NdCsS₂ (P6₃/mmc) / ML-r2SCAN and r2SCAN+rVV10 / static dielectric constant κ: 12.0
amorphous Y66Ti19Zr9N6 oxynitride with 12% N / ML-r2SCAN+rVV10 (remark: a learned potential made the glass) / elastic modulus (E): 118 GPa
CuLu₂O₄ (P2₁/c) / ML-r2SCAN+U (remark: without LO-TO splitting) / highest optical phonon frequency at Γ: 651 cm-1
MnYSb₃(101̄1) surface (P6/mmm) / ML-r2SCAN / E_vac − EF: 4.42 eV
amorphous 32.9Al₂O₃-57.1TiO₂-10Ga₂O₃ (mol%) / ML-r2SCAN with HSE06's shift (remark: a learned potential made the glass; this method failed a lab check) / predicted Tauc gap: 4.27 eV
Ag₂SrBaTe₂H₂ (P4mm), missing H atom / ML-r2SCAN with HSE06 band edges (remark: further charges may be stable) / transition level ε(+/0) measured from the VBM: 1.03 eV
amorphous 37Al₂O₃-24.7GeO₂-23.3MgO-15.1SiO₂ (mol%) / ML-r2SCAN+rVV10 (remark: a learned potential made the glass) / elastic modulus (E): 120 GPa
Ca₄SiGe₃Pb₄O₂₀ (C2/c) / ML-r2SCAN (remark: without LO-TO splitting) / highest optical phonon frequency at Γ: 876 cm-1